Estimated by a model fitted to DFT

Formula, Method, Remark, Result
CoSn2(101) (I4/mcm) on Ta3B2(100) (P4/mbm), ML-predicted r²SCAN+rVV10, -, work of separation per unit area 3.07 J m⁻²
LaS(100) (Fm-3m) on Co2B(110) (I4/mcm), ML-predicted r²SCAN+rVV10, -, work of separation per unit area 2.42 J m⁻²
CoAl(100) (Pm-3m) on BaCu2Se2(100) (Pnma), ML-predicted r²SCAN+rVV10, this method failed a lab check: work of separation, work of separation per unit area 3.37 J m⁻²
CaCN2(01-12) (R-3m) on MgSe(100) (Fm-3m), ML-predicted r²SCAN+rVV10, -, work of separation per unit area 0.54 J m⁻²
C(0001) (P63/mmc) on BaBiO3(10-1) (C2/m), ML-predicted r²SCAN+rVV10, this method failed a lab check: work of separation, work of separation per unit area 0.35 J m⁻²
TaIr3(110) (Pm-3m) on GaAs(110) (F-43m), ML-predicted r²SCAN+rVV10, this method failed a lab check: work of separation, work of separation per unit area 3.32 J m⁻²
CuAu3(110) (Pm-3m) on YB6(110) (Pm-3m), ML-predicted r²SCAN+rVV10, -, work of separation per unit area 2.86 J m⁻²
Cmce Ga(100) on Pnma TiB(101), ML-predicted r²SCAN+rVV10, -, work of separation per unit area 3.61 J m⁻²
P63/mmc K3Bi(0001) on Fm-3m CsF(110), ML-predicted r²SCAN+rVV10, -, work of separation per unit area 0.45 J m⁻²
PrPt2(110) (Fd-3m) on CuBr(110) (F-43m), ML-predicted r²SCAN+rVV10, this method failed a lab check: work of separation, work of separation per unit area 1.64 J m⁻²
SrMg(100) (Pm-3m) on PdCu3(100) (Pm-3m), ML-predicted r²SCAN+rVV10, -, work of separation per unit area 2.53 J m⁻²
SrMg2N2(10-11) (P-3m1) on Ca2Ta2O7(110) (Fd-3m), ML-predicted r²SCAN+rVV10, -, work of separation per unit area 1.24 J m⁻²
LiF(100) (Fm-3m) on AlInN2(100) (Pmc21) [wurtzite (11-20)], ML-predicted r²SCAN+rVV10, -, work of separation per unit area 0.73 J m⁻²
PtIn2(110) (Fm-3m) on BaZnF4(110) (Cmc21), ML-predicted r²SCAN+rVV10, this method failed a lab check: work of separation, work of separation per unit area 0.68 J m⁻²
P21/m Ir4Si5(10-1) on Fm-3m ZrN(100), ML-predicted r²SCAN+rVV10, -, work of separation per unit area 2.29 J m⁻²
interface between Hf(0001) and molybdenum disilicide-type WSi2(101), ML-predicted r²SCAN+rVV10, "this method has passed no lab check, and failed one on pairs that react", interface separation energy 4.21 J m⁻²